Estimated by a model fitted to DFT

formula & symmetry & system & method & remark & result \\
\hline
HfZrO4 & Pc & Mg on Zr's site next to interstitial Li, an ordered alloy & ML-predicted DFT-HSE06 & shallow levels aren't counted & transition level above valence band (+1/-1) 0.95 eV \\
α-quartz SiO2 & P3221 & Lu on Si's site next to N on O's site & estimated DFT-HSE06 & shallow levels aren't counted & transition level below conduction band (0/-1) 4.3 eV \\
baddeleyite-type hafnium(IV) oxide & - & C_Hf–F_O complex & ML-predicted DFT-HSE06 & - & binding energy (positive if they attract) (C_Hf(+2) + F_O(+1) → C_Hf–F_O(+3)) 0.38 eV \\
monoclinic gallium sesquioxide & - & Si_O–Hᵢ complex & ML-predicted DFT-HSE06 & - & binding energy (positive if they attract) (Si_O(0) + H_i(+1) → Si_O–H_i(+1)) 0.39 eV \\
zinc-blende gallium monophosphide & F4̄3m & F_P–Oᵢ complex & ML-estimated DFT-HSE06 & - & binding energy (positive if they attract) (between neutral defects) 1.04 eV \\
disilicon dinitride oxide & Cmc2₁ & diffusion of interstitial manganese, orthorhombic, q = +1 & ML-estimated DFT-r2SCAN & - & migration barrier 0.37 eV \\
zinc-blende SiGe & F-43m & Au on Ge's site next to B on Si's site, an ordered alloy & estimated DFT-HSE06 & - & binding energy (positive if they attract) (Au_Ge(+1) + B_Si(-1) + h⁺ → Au_Ge–B_Si(+1)) 0.47 eV \\
lanthanum aluminium oxide & R3̄c & diffusion of interstitial manganese, rhombohedral, q = +2 & estimated DFT-r2SCAN & - & migration barrier 1.67 eV \\
elemental silicon-I & - & Clᵢ–Mnᵢ complex & surrogate DFT-HSE06 & shallow levels aren't counted & transition level above valence band (+2/+1) 0.51 eV \\
monoclinic ZrO2 & P21/c & Ba on Zr's site next to W on Zr's site & surrogate DFT-HSE06 & - & binding energy (positive if they attract) (Ba_Zr(+1) + W_Zr(+2) → Ba_Zr–W_Zr(+3)) -0.17 eV \\
anatase titanium(IV) oxide & - & La_Ti–Si_O complex & ML-DFT-HSE06 & - & binding energy (positive if they attract) (La_Ti(-1) + Si_O(-1) → La_Ti–Si_O(-2)) 0 eV \\
wurtzite gallium mononitride & P6₃mc & Cuᵢ–Naᵢ complex & ML-predicted DFT-HSE06 & - & binding energy (positive if they attract) (Cu_i(-1) + Na_i(+1) → Cu_i–Na_i(0)) 0.92 eV \\
bixbyite diindium trioxide & Ia3̄ & Ge_In–S_O complex & ML-DFT-HSE06 & - & binding energy (positive if they attract) (Ge_In(+1) + S_O(+6) → Ge_In–S_O(+7)) -1.13 eV \\
indium gallium zinc oxide & P2/m & Al_In–Ta_Zn complex, ordered alloy & ML-DFT-HSE06 & shallow levels aren't counted & transition level below conduction band (+3/+2) 0.55 eV \\
B1 magnesium monoxide & - & C_Mg–N_O complex & estimated DFT-HSE06 & - & binding energy (positive if they attract) (C_Mg(-2) + N_O(-1) → C_Mg–N_O(-3)) 0.98 eV \\
cubic scandium sesquioxide & Ia3̄ & Mo_Sc–Nᵢ complex & estimated DFT-HSE06 & shallow levels aren't counted & transition level below conduction band (+2/+1) 3.41 eV \\
wurtzite aluminium nitride & - & Sr_Al–Nᵢ complex & estimated DFT-HSE06 & - & binding energy (positive if they attract) (between neutral defects) 2.19 eV \\
alpha-aluminum(III) oxide & R3̄c & Si_Al–Niᵢ complex & ML-predicted DFT-HSE06 & shallow levels aren't counted & transition level above valence band (+4/+3) 0.29 eV \\
wurtzite BeO & P63mc & La on Be's site next to Na on Be's site & ML-predicted DFT-HSE06 & - & binding energy (positive if they attract) (La_Be(+1) + Na_Be(+1) → La_Be–Na_Be(+2)) 0.68 eV \\
CuAu-type InGaAs₂ & - & Hf_Ga–P_As complex, ordered alloy & ML-DFT-HSE06 & - & binding energy (positive if they attract) (between neutral defects) 0.06 eV \\
rutile germanium(IV) oxide & P4₂/mnm & Cl_O–Zr_Ge complex & ML-estimated DFT-HSE06 & - & binding energy (positive if they attract) (between neutral defects) -0.02 eV \\
tetragonal rutile tin(IV) oxide & - & Na_Sn–Sc_Sn complex & ML-DFT-HSE06 & shallow levels aren't counted & transition level above valence band (-2/-3) 1.87 eV \\
SiC & F-43m & Y migration by the vacancy mechanism, 3C, on Si's site, paired with a vacancy of Si, charge +3 & estimated DFT-r2SCAN & - & migration barrier 5.6 eV \\
tetragonal strontium titanium trioxide & - & C_Sr–C_Ti complex & ML-estimated DFT-HSE06 & shallow levels aren't counted & transition level above valence band (0/-2) 3.09 eV \\
zinc telluride & F4̄3m & Ti_Zn–Cuᵢ complex & ML-predicted DFT-HSE06 & shallow levels aren't counted & transition level above valence band (+1/0) 1.9 eV \\
yttrium oxide fluoride & R3̄m & diffusion of interstitial vanadium, rhombohedral, q = +3 & ML-estimated DFT-HSE06 & - & migration barrier 1.63 eV \\
2H-WSe2 & P63/mmc & vacancy of W next to interstitial Co & ML-estimated DFT-HSE06 & - & binding energy (positive if they attract) (Fermi level at mid-gap) 1.3 eV \\
aluminium arsenide & F4̄3m & diffusion of interstitial tungsten, zinc-blende, q = +3 & estimated DFT-HSE06 & - & migration barrier 1.95 eV \\
zinc-blende CdTe & F-43m & B on Cd's site next to I on Te's site & surrogate DFT-HSE06 & - & binding energy (positive if they attract) (Fermi level at the valence band's top) -0.36 eV \\
titanium(III) nitride & Fm3̄m & oxygen–vacancy pair moving on the titanium sublattice, rock-salt & estimated DFT-r2SCAN & - & migration barrier 4.23 eV \\
tin(II) oxide & P4/nmm & diffusion of interstitial hafnium, tetragonal, q = 0 & ML-DFT-r2SCAN & - & migration barrier 1.4 eV \\